crystal & space group & case & theory & remark & E(0/-) - E$_{VBM}$ [eV] \\
\hline
Ca$_{2}$Ge & Pnma & substitutional Fe on the Ca site (Fe$_{\mathrm{Ca}}$) & ML-r²SCAN with HSE06 band edges & further charges may be stable & 0.46 \\
SbI$_{3}$ & R-3 & substitutional Ag on the Sb site (Ag$_{\mathrm{Sb}}$) & ML-DD-RSH-CAM & further charges may be stable & 0.61 \\
CaYCuTeS$_{2}$ & Cmcm & Cu-site vacancy (V$_{\mathrm{Cu}}$) & ML-r²SCAN+rVV10 with HSE06 band edges & further charges may be stable & 0.03 \\
ordered GaAs$_{0.5}$Sb$_{0.5}$ & P-4m2 & interstitial Sb (Sb$_{\mathrm{i}}$) & ML-r²SCAN with HSE06 band edges & further charges may be stable & 0.46 \\
Cu$_{2}$SiSeS$_{2}$ & Imm2 & substitutional Al on the Si site (Al$_{\mathrm{Si}}$) & ML-r²SCAN with HSE06 band edges & further charges may be stable & 0.06 \\
KGaAl$_{4}$O$_{2}$N$_{4}$ & I-4m2 & K-site vacancy (V$_{\mathrm{K}}$) & ML-r²SCAN with HSE06 band edges & further charges may be stable & 0.86 \\
YInO3 & P63cm & Mg on In's site & ML-r²SCAN with HSE06 band edges & further charges may be stable & 1.09 \\
BaPtF$_{6}$ & R-3 & F-site vacancy (V$_{\mathrm{F}}$) & ML-r²SCAN with HSE06 band edges & further charges may be stable & 3.65 \\
Y$_{3}$Au$_{3}$Sb$_{4}$ & I-43d & Au on the Y site (Au$_{\mathrm{Y}}$) & ML-hybrid DFT (HSE06) & further charges may be stable & 0.09 \\
LiZn$_{2}$HN$_{2}$ & P2$_{1}$/c & substitutional As on the N site (As$_{\mathrm{N}}$) & ML-hybrid DFT (HSE06) & further charges may be stable & 2.33 \\
CdGaOP & Pca21 & Li on Cd's site & ML-hybrid DFT (HSE06) & further charges may be stable & 0.40 \\
Ca3Ga2P4 & C2/c & Ca vacancy & ML-hybrid DFT (HSE06) & further charges may be stable & 0.00 \\